Rough figures, taken from calculations and perturbed at random.

With exchange and correlation described by approximate r2SCAN, the E_rel (lowest found at r = 4.36 Å, q = +3, zero at the nearest pair) for F on C's site next to a vacancy of C in 4H-SiC (P63mc) is about 1.10 eV.
This section concerns a Σ11(113) grain boundary in Rh with B in hole 1, whose GB segregation energy E_seg per defect in approximate r2SCAN is -1.08 eV.
This section concerns the Al0.25Ga0.75N/GaN(0001) heterostructure with an interfacial N atom replaced by C (2.85×10¹⁴ per cm²), whose interface segregation energy with respect to a bulk-like site in GaN in approximate HSE06 is 0.0 eV.
Note that the approximate PBE0 (3+/6+) charge transition level above the VBM for the N-vacancy pair (N_O–V_O) in HfSiO4 (I4_1/amd) (remark: the host may rearrange around N_O–v_O(+6); N_O–v_O(+6) may not be converged) is 1.7 eV.
For the GB segregation energy E_seg per defect of Cu Σ5(310) GB + O_i (site 1) + S_Cu (loose site), approximate r2SCAN (Ansatz, on a learned potential's structure, mesh ang: 32) yields -1.01 eV.
When the B-Sc pair (B_Al–Sc_Al) in 2H-AlN is treated with approximate HSE06, the (0/+) charge transition level above the VBM is 0.73 eV.
Within the approximate HSE06 approximation, the migration energy barrier E_m parallel to the (0 0 1) plane for Cr_i diffusion in wurtzite ZnO (P6_3mc, q = +3, unpaired electrons: 3) takes the value 1.0 eV.
At the approximate HSE06 level, the pairing energy (isolated defects minus complex) for neutral pair from neutral constituents for the N-vacancy pair (N_O–V_O) in cubic Y2O3 is 2.19 eV.
Result for the P-4m2 InGaP2 (100) [zincblende (110)]/Fm-3m Tl2PtCl6 (110) interface, approximate r2SCAN+rVV10 with HSE06 band edges level, barrier height for electrons going from Tl2PtCl6 to InGaP2: 0.39 eV.
At the approximate HSE06 level, the metastable (-/0) charge transition level below the CBM for the vacancy-H pair (V_As–H_i) in ZB GaAs (remark: v_As–H_i can rearrange into a lower defect) is -0.47 eV.
Going by approximate r2SCAN, the E_b (solute–vacancy, positive = attractive) for diffusion of the Co_Pt-V_Pt complex in fcc Pt (Fm-3m) (remark: In r2SCAN the guest polarises the host, so that the supercell has 24 Bohr magnetons at the lowest form, and 20 at the saddle; The program warned of saddle_point at the lowest form or on the highest hop, so an electronic state may not be the lowest) should be -0.05 eV.
The approximate HSE06 pairing energy (isolated defects minus complex) for Fermi level at the host's own trapped hole's level for the Ga-Ta pair (Ga_Hf–Ta_Hf) in ordered Hf0.5Zr0.5O2 (Pc, an ordered alloy) (remark: the host may rearrange around Ga_Hf–Ta_Hf(+2); the host may rearrange around Ga_Hf(+1)) is about 0.2 eV.
If you need the impurity energy on the Ga sublattice in the fourth atomic plane of GaSb, referenced to the principal interfacial site for the InAs/GaSb(001) heterostructure with an interfacial Ga atom replaced by Al (1.33×10¹⁴ per cm²), approximate r2SCAN gives about 0.02 eV.
As for B on C's site next to S on C's site in 4H-SiC (P63mc), the donor ionization energy (0/+) with approximate HSE06 comes out at about 0.0 eV.
